According to ML-r²SCAN+rVV10 with HSE06 band edges, Rh(111) on SnO2(100) (rutile structure) has a Schottky barrier Φn of 0.2 eV.
At the ML-r²SCAN+rVV10 with HSE06 band edges level, P-4m2 AlGaAs2 (100) [zincblende (110)] covered by Cmcm ZrSi2 (001) (remark: this method failed a lab check) shows a Schottky barrier Φn of 0.8 eV.
At the ML-r²SCAN with HSE06 band edges level, NbCo2Ga on Si(111) (remark: this method failed a lab check) shows a Schottky barrier Φn of 0.4 eV.
According to ML-r²SCAN, ScFe2Al2Si (P6/mmm) has a predicted energy band gap of 0.0 eV.
At the ML-r²SCAN, quasi-harmonic to first order level, Pd18Ca6Ge11 (Immm, orthorhombic) shows an average linear CTE at 300 K (r2SCAN) of 14 ppm/K.
According to ML-HSE06 + spin-orbit coupling, a CdSeTe (Te content 81.25%)/MgSe heterostructure, (001) orientation, at the in-plane lattice constant of CdTe (remark: this method failed a lab check) has a valence-band offset (CdSe0.1875Te0.8125 minus MgSe) of 1.1 eV.
According to ML-r²SCAN, TlLaBa2O5 (Cmc2_1, orthorhombic) has an average electron effective mass of 0.5 mₑ.
According to ML-r²SCAN+rVV10, the Pt3Sn (111)/V-terminated cubic perovskite-structured SrVO3 (001) interface (remark: this method failed a lab check) has a work of interfacial separation per unit area of 1.2 J m-2.
At the ML-HSE level, EuZr4P6O24 (R-3, rhombohedral) shows an ε_inf of 2.8.
At the ML-r²SCAN+rVV10 level, SnZn2P2Te (P3m1, trigonal) shows a shear elastic modulus of 34 GPa.
At the ML-HSE06 + spin-orbit coupling level, an InAlP (In content 12.5%)/AlGaAs (Al content 50%) heterostructure, (001) orientation, at the in-plane lattice constant of GaAs (remark: this method failed a lab check) shows a conduction-band offset (Al0.5Ga0.5As minus In0.125Al0.875P) of 0.6 eV.
According to ML-r²SCAN, amorphous silicon aluminum oxynitride (Si0.62Al0.38O0.905N0.603) (remark: a learned potential made the glass) has a ΔEf of -2.2 eV atom⁻¹.
According to ML-r²SCAN on a learned potential's paths, vacancy-mediated magnesium self-diffusion in PtMg6O8 (Fm-3m, cubic) (ion charge: 2, path: the easiest) has a diffusion barrier of 0.9 eV.
According to ML-HSE, amorphous Te0.57Ge0.28Se0.15 (remark: a learned potential made the glass) has a predicted electronic band gap ignoring tail states of 1.4 eV.
At the ML-r²SCAN level, Zr2Hf2KCsAs6O24 (P-1, triclinic) (at 300 K) shows a lattice contribution to thermal conductivity in the isotopically pure limit of 0.9 W/m-K.
At the ML-r²SCAN+rVV10 level, a single silver impurity atom in Ru (P6_3/mmc, hexagonal) shows an enthalpy of solution from the pure element of 2.0 eV.
According to ML-r²SCAN, La4C2SiS (C2) has a Drude plasma energy ħΩ_p of 1.5 eV.
According to ML-r²SCAN, Ir7Sn35GaZn29Nb (C2, monoclinic) has a predicted energy band gap of 0.0 eV.
According to ML-r²SCAN, quasi-harmonic to first order, AlSr2 (Cmce, orthorhombic) has an average linear CTE at 300 K (r2SCAN) of 18 ppm/K.
At the ML-r²SCAN with HSE06 band edges level, H_C in C5H9NO6P2S (P-1, triclinic) (in the growth that favours it most) (remark: further charges may be stable) shows a formation energy for EF in the middle of the band gap of 1.3 eV.
At the ML-r²SCAN with HSE06 band edges level, a PtBi2/AlGaN2 (0001) Schottky junction (remark: this method failed a lab check) shows a Schottky barrier Φn of 1.5 eV.
At the ML-r²SCAN, quasi-harmonic to first order level, ZrTi7Zn3Re8B21 (Pmm2) shows an average linear CTE at 300 K (r2SCAN) of 6 ppm/K.
At the ML-r²SCAN+rVV10 level, Cu5Pd2 (Cmmm, orthorhombic) shows a predicted energy band gap of 0.0 eV.
According to ML-HSEsol, MgLi4S3 (Cc, monoclinic) has a formation energy of -1.5 eV atom⁻¹.
According to ML-r²SCAN, the (11-20) surface of Pb3LiSiS4Br3 (P-3, trigonal) has a specific surface energy of 0.2 J m-2.
At the ML-r²SCAN level, the (100) surface of Mg23Ce6As (Fm-3m, cubic) shows a WF of 3.3 eV.
According to ML-r²SCAN+rVV10, Cmcm Pd3Te2 (110) on top of Fd-3m YNi2 (111) (remark: this method failed a lab check) has an interface separation energy of 3.3 J m-2.
According to ML-r²SCAN, the (111) surface of BiPO4 (P-1, triclinic) has a VBM depth below vacuum of 7.1 eV.
According to ML-r²SCAN, Zr3Hf4N (R-3m, rhombohedral) has a shear elastic modulus of 58 GPa.
According to ML-r²SCAN+rVV10, the Zn (0001)/B-type pentoxide-structured Ta2O5 (111) interface (remark: this method failed a lab check) has a work of interfacial separation per unit area of 0.5 J m-2.
According to ML-r²SCAN+rVV10, the (111) surface of ZnNi5Se (P4/mmm, tetragonal) has a specific surface energy of 1.7 J m-2.
According to ML-PBE0, SnLu6O11 (Cmc2_1, orthorhombic) has an ε_inf of 3.6.